Na3Pu2ZrS6 in C2/m, No. 12
functional: ML-HSE06
predicted Eg: 0.0 eV

yttrium(0001) bonded to graphite-structured carbon(0001)
functional: ML-r2SCAN+rVV10
remark: this method failed a lab check
reversible work per unit area to separate the interface into two free surfaces: 1.6 J m-2

PbMo6O12 in R-3, No. 148, (10-11) surface plane
functional: ML-RPBE
RPBE adsorption energy of H: 0.0 eV

BaLi2SSe in Pnma, No. 62
functional: ML-r2SCAN
r2SCAN high-frequency relative permittivity: 4.5

F-43m CdTe(110) on C2/c Nb2O5(100)
functional: ML-r2SCAN+rVV10 with HSE06 band edges
valence band discontinuity ΔEv (positive if higher in the film): 3.1 eV

pentatitanium trisilicide on gallium nitride (000-1)
functional: ML-r2SCAN
γ_int: 0.4 J m-2

amorphous Zn0.88P0.12O1.18
functional: ML-r2SCAN+rVV10
remark: a learned potential made the glass
formation energy relative to the pure elements: -1.8 eV/atom

Pt(001) on WO2(100) (tugarinovite structure)
functional: ML-r2SCAN+rVV10
remark: this method failed a lab check
reversible work per unit area to separate the interface into two free surfaces: 2.2 J m-2

CdSe in F-43m, Cl on Se's site
functional: ML-DD-RSH-CAM
remark: further charges may be stable
transition level ε(0/+) measured from the VBM: 2.0 eV

Tl6PbF8 in R-3, No. 148
functional: ML-r2SCAN+rVV10
predicted Eg: 3.6 eV

GdMgScO4 in Pnma, No. 62, (001) surface plane
functional: ML-r2SCAN
surface energy γ: 1.1 J m-2

MgBeS2 in C2/m, No. 12, (20-1) surface plane, from the bulk band edges
functional: ML-r2SCAN+rVV10
valence band maximum below the vacuum level: 6.1 eV

SnNbTe4 bilayer
functional: ML-r2SCAN+rVV10
remark: this method failed a lab check
energy per unit area required to separate the layers: 0.35 J m-2

AuCu on silicon(100), with segregated Ba
functional: ML-r2SCAN
γ_int: 0.4 J m-2

amorphous S0.77Ga0.14Ge0.09
functional: ML-HSE06
remark: a learned potential made the glass
predicted electronic gap not counting tail states: 2.5 eV

crystalline MoWC2 on amorphous Al2O3
functional: ML-r2SCAN
remark: a learned potential made the glass; this method failed a lab check
Φm,eff: 4.2 eV

Sc8MnGa12Co3 in Fmmm, No. 69
functional: ML-r2SCAN
predicted Eg: 0.0 eV

Hf3Ge10P3Pt5 in I212121, (101) surface
functional: ML-r2SCAN
surface energy γ: 1.1 J m-2

ScTa3Fe8 in R3m
functional: ML-r2SCAN
formation enthalpy: -0.1 eV/atom

ordered Na0.5Li0.5MgP in F-43m, No. 216, B_i defect
functional: an ML model of the study of a defect (r2SCAN, against HSE06's band edges)
remark: further charges may be stable
defect formation energy at mid-gap under the most favorable growth conditions: 3.9 eV

Al0.0625Ga0.9375P0.375Sb0.625/In0.5Al0.5As0.9375P0.0625 on InP(001)
functional: ML-HSE06 + spin-orbit coupling
remark: this method failed a lab check
conduction band discontinuity ΔEc (positive if higher in the second layer): -0.2 eV

Sr2CoNbO6 in Fm-3m, No. 225
functional: ML-r2SCAN+U
shear elastic modulus: 118 GPa

Lu3VSc12 in Im-3m, No. 229, (211) surface plane
functional: ML-r2SCAN
surface energy γ: 1.2 J m-2

K2NaErHfO5 in P-1, No. 2
functional: ML-r2SCAN
high-frequency dielectric constant: 3.3